Output of a DFT surrogate for real and hypothetical materials:

Task: estimate the ML-DFT (r2SCAN) result for (Th,Te)O$_x$-inserted amorphous SiO$_2$/HfO$_2$ (inserted cations: 75% Th, 25% Te) (remark: a learned potential made the glass; this method failed a lab check; the HfO2 is largely crystalline).
Answer: threshold shift -0.497 V

Task: estimate the ML-DFT (r2SCAN) result for (Al,U)O$_x$-inserted amorphous SiO$_2$/HfO$_2$ (inserted cations: 75% Al, 25% U) (remark: a learned potential made the glass; this method failed a lab check; the HfO2 is largely crystalline).
Answer: threshold shift 0.090 V